Machine-learning estimates, not calculations

compound, symmetry, system, functional, result
bulk 2H-MoS2, -, N in place of one S atom beside In in place of one Mo atom, ML-predicted HSE06, charge-neutral pair binding energy 0.26 eV
2H-AlN, -, first-neighbour pair formed by a single Ga atom replacing Al and a single Sr atom replacing Al, ML-estimated HSE06, pair binding energy at total charge -1 -0.03 eV
low quartz (SiO2), -, Se on O's site next to interstitial K, ML-HSE06, binding energy (positive if they attract) (Se_O(0) + K_i(+1) → Se_O–K_i(+1)) 0.11 eV
c-Si, -, Zn_Si-Na_i complex, estimated HSE06, binding energy (positive if they attract) (Zn_Si(-1) + Na_i(+1) → Zn_Si–Na_i(0)) 0.75 eV
diamond (C), -, Si on C's site next to Sn on C's site, ML-HSE06, binding energy when E_F lies at the valence band's top -1.79 eV
monoclinic ZrO2, -, 1NN complex of the Na-on-Zr substitution with the O vacancy, estimated HSE06, reaction energy gain for Na_Zr(-1) + v_O(+2) + h⁺ → Na_Zr–v_O(+2) 1.59 eV
bixbyite In2O3, -, Ca on the In sublattice paired with Fe at a site normally held by In at nearest-neighbour distance, ML-predicted HSE06, reaction energy gain for Ca_In(+1) + Fe_In(+1) → Ca_In–Fe_In(+2) 0.28 eV
wurtzite ZnO, -, V_O defect paired with Ca occupying one Zn site at nearest-neighbour distance, ML-predicted HSE06, binding energy for E_F pinned at the conduction band's bottom -0.1 eV
zinc-blende ZnS, -, substitutional Cl on the S site next to substitutional Si on the Zn site, ML-predicted HSE06, binding energy (positive if they attract) (between neutral defects) 0.66 eV
wurtzite GaN, P63mc, "interstitial O next to interstitial vanadium (V, which isn't a vacancy)", ML-HSE06 hybrid DFT, E_bind (positive means attraction) for neutral defects 2.47 eV
4H-SiC, -, Al on the Si site paired with an Al_Si substitution, estimated HSE06, binding energy (positive if they attract) (Al_Si(-1) + Al_Si(-1) → Al_Si–Al_Si(-2)) -0.52 eV
beta-Ga2O3, -, W_Ga substitutional defect with substitutional Lu on the Ga site as its nearest neighbour, ML-HSE06, binding energy (positive if they attract) (Lu_Ga(0) + W_Ga(0) → Lu_Ga–W_Ga(0)) 0.06 eV